Surrogate-model predictions

We ran ML-predicted HSE06 hybrid DFT on B on C's site next to Mn on C's site in 4H-SiC in P63mc (remark: shallow levels aren't counted) and found that its (+/0) defect level above the top of the valence band is 1.03 eV. We ran surrogate HSE06 hybrid DFT on the W_B–V_N complex in cubic BN in F-43m, #216 (remark: shallow levels aren't counted) and found that its (+/0) defect level above the top of the valence band is 3.17 eV. We ran estimated HSE06 hybrid DFT on the Fe_Hf–W_Hf complex in polar orthorhombic HfO2 in Pca2_1, #29 (remark: shallow levels aren't counted) and found that its (6−/8−) defect level above the top of the valence band is 5.98 eV. We ran surrogate HSE06 hybrid DFT on the C_Al–P_Al complex in 2H-AlN (remark: shallow levels aren't counted) and found that its (+/0) defect level above the top of the valence band is 3.82 eV. When the V_Ge–Mn_i complex in Ge-I is calculated with ML-predicted HSE06 hybrid DFT (remark: shallow levels aren't counted), the (0/−) defect level above the top of the valence band is 0.11 eV. We ran estimated HSE06 hybrid DFT on the Ba_Ga–O_i complex in beta-Ga2O3 in C2/m, #12 (remark: shallow levels aren't counted) and found that its (0/−) defect level above the top of the valence band is 2.04 eV. We ran ML-estimated HSE06 hybrid DFT on the Si_Sn–N_i complex in rutile SnO2 in P4_2/mnm, #136 (remark: shallow levels aren't counted) and found that its (0/−) defect level above the top of the valence band is 2.63 eV. We ran surrogate HSE06 hybrid DFT on the Mg_Hf–Ti_Zr complex in monoclinic ordered Hf0.5Zr0.5O2 in Pc, #7 (alloy in an ordered configuration) (remark: shallow levels aren't counted) and found that its (+/0) defect level above the top of the valence band is 0.77 eV.